# Surrogate-model predictions for possibly hypothetical materials (not simulated directly)

rhombohedral TbFe(BO3)2 (R-3) | ML-HSE | high-frequency relative permittivity 3.64
Li6ZrSi9O23 (I212121) | ML-r²SCAN | high-frequency relative permittivity 2.50
monoclinic Ga4SnSe7 (Pc) | ML-r²SCAN | electronic part of the relative permittivity at the r²SCAN level 6.78
orthorhombic Ca2NbN3 (Pmn21) | ML-r²SCAN | high-frequency relative permittivity 5.25
tetragonal RbSm9Nb4P2O29 (I-4) | ML-r²SCAN | electronic part of the relative permittivity at the r²SCAN level 4.09
orthorhombic Cs3NbS4 (Pnma) | ML-r²SCAN and r²SCAN+rVV10 | high-frequency relative permittivity 3.60
BaCaAs2O7 (P-1) | ML-HSE | high-frequency relative permittivity 2.88
orthorhombic NaYAl3H3O8 (Cmc21) | ML-r²SCAN | high-frequency relative permittivity 2.73